# Output of a DFT surrogate

[ML-HSE06] monoclinic C₁₅H₁₅Cl₅Cu₅As₃P₃ (No. 8): estimated band-gap energy = 1.94 eV
[ML-r2SCAN with HSE06 band edges] Ti3Au on InGaP2(001) (remark: this method failed a lab check): n-type SBH = 0.74 eV